Approximate values from a learned model

1. Ca2AgP2BrO6 (Cm): ML-HSE06 electronic polarisability 18 Å³ per formula unit